Formula & Functional & Remark & Predicted Tauc gap [eV] \\
\hline
non-crystalline Si/Te-doped Al$_{2}$O$_{3}$ (9 cation % Si and 5 cation % Te) & ML-r2SCAN with HSE06's shift & a learned potential made the glass; this method failed a lab check & 5.1 \\